Estimates, from a fitted model

# ML-estimated energy gap [eV]; ML-estimated melting temperature [K]; ML-estimated hardness [GPa]; ML-estimated modulus of rigidity [GPa]
Rb2Pm2ZrO6 | 4.75 2100 6.3 48
CsInSn2O6 | 3.26 1800 7.2 59
Tb3Ti2Se9 | 0.43 1600 2.5 34
NaLuSe2 | 3.21 1700 1.8 28
Na0.8Li0.2Cl | 8.33 930 0.26 15
Ti2.91Zr0.09Bi3O10.5 | 3.39 1400 5.7 55
PdFeBr4 | 2.26 660 1.2 8
LiZnSe2 | 2.29 1200 1.3 18
Sr0.2Ca0.8Se [Fm-3m] | 3.79 2200 2.2 34
La4FeSb2S9.98Se0.02 | 1.01 1400 2.5 25
CuNi11O16 | 1.25 1500 9 61
ScH7C2Li4OF4 | 5.65 630 2.3 18
Y1.6In0.4O3 | 4.77 2500 9 64
Sn0.97Ti0.03O2 | 3.89 2100 12 100
K2Na2Sb2Te2Se3 | 1.53 770 0.77 9
Ca6ZrO8 | 5.62 2600 6.9 74
SrNiSO | 1.03 1600 3.6 31
LiK2AlP2 | 2.22 1100 2.9 21
KAgSe4In2 | 1.55 1000 1.2 12
Cd0.97Al0.03O | 2.64 1600 3.8 45
Zn0.98Cu0.02S | 3.50 1900 2.1 32
Li6YCo3O9 | 2.00 1500 7.3 76
SrPr2MnS5 [I4/mcm, #140] | 1.86 1700 2.6 34
TlCu0.97Na0.03ZrS3 | 1.20 1200 1.8 24